Estimates, from a fitted model

# ML-estimated band gap [electron-volts]; ML-estimated compression modulus [GPa]
Li0.3Na0.7InSiO4 is 4.97, 102
monoclinic Pr0.16In1.84Se3 [P21/c, no. 14] is 1.54, 40.4
Cs6CdPb2Br10Cl6 is 2.84, 11.7
K8Sm3Ga3Hg2As10 is 1.01, 34.7
SrZnGeSe4 is 2.45, 35.4
Na2S8Sn6Ge2Se3 is 1.77, 26.9
Rb4Hf3Se14 is 1.92, 22.7
Ca7B3O9F5 is 6.50, 90
BaAl4CuRh2O11 is 2.10, 155
Be0.11Zn0.89O is 3.58, 148
Ru0.91Co0.09O2 is 0.55, 269
Cs2MgGe3O8 is 5.28, 54
Rb0.95Li0.05PtF3 is 2.51, 60
Rb2Ge2Cd3S8 is 2.94, 25.9
LiLaZnO3 is 4.33, 111
NaAsS16F6 is 2.56, 12.4
EuHf3AgPSe10 is 1.24, 45.9
NaSnF3 is 4.31, 21.0
Cd0.3Pb0.7Se is 0.76, 51
Na2Ni3AgBiS6 is 0.79, 53
K2Zn3O4 [P2/c] is 3.33, 73
Rb2Si3 is 1.36, 21.4
Ca5ScWRuO12 is 1.80, 129
Ti2CaO4Se is 1.33, 98
TlSeBr is 1.91, 19.3
HfGeS3 is 1.68, 32.7
Rb2Ga3CrO6 is 3.18, 77
Cu1.92O0.78Na0.03Cs0.27 is 1.63, 59
Cs2Mo2Se2O11 is 3.39, 31.3
KSbS1.8Se0.2O8 is 3.91, 26.5
BaCs2SiS4 [I-42m] is 4.13, 23.2
BaNa2Nb6O17 is 3.36, 126